Estimates, from a fitted model

For each compound: ML-estimated band gap [eV]; ML-estimated bulk modulus K [gigapascals]; ML-estimated static dielectric constant; ML-estimated hardness [GPa]
Ca1.98Ba0.02BN2Br = 4.22 57 8.1 3.36
GaAs0.996O0.004 = 1.36 74 12.9 6.8
Ag2CdGeSe4 = 1.42 49 10.5 1.48
Y4AlBiS9 = 1.97 67 21.5 3.52
CuKI3 (P6_3/mmc) = 1.68 14 7.9 0.71
CoP4 = 0.25 140 20.0 11.8
AlCa2FGe2O9Ti = 3.91 110 22.7 6.6
La0.96Bi1.04S3 = 0.97 60 44.6 1.61
Mg2InAgS4 = 2.81 57 7.4 1.98
ErBiP2O8 = 4.41 90 16.5 5.8
CsI0.98Br0.02 = 6.02 13 6.4 0.167
ZrMn0.8Co0.2O3 = 3.00 160 20.9 8.0
Sr0.4Eu0.6H2 = 1.83 36 11.4 3.05
CSb3N4Cl7 = 3.47 13 12.0 0.80
SrHoClO2 = 5.58 80 12.9 3.61
Cs2GeAs2Se6 = 1.67 15 12.2 0.83
Ge0.98Sn0.02H4 = 7.57 5.6 4.26 1.10
SrH8C5O5 = 5.21 18 4.44 1.87
AsPbS3 = 1.86 31 33.7 0.73
In0.95Ga0.05N = 1.01 130 12.7 8.2
Cu0.8Ag0.8Zn1.25Sn0.98S4 = 1.50 62 10.4 2.55
Y2Ge2Se7 = 1.64 41 12.0 2.44
EuAgPSe4 = 2.01 33 11.7 1.53
Mo3Nd2O12 = 3.71 63 10.7 4.05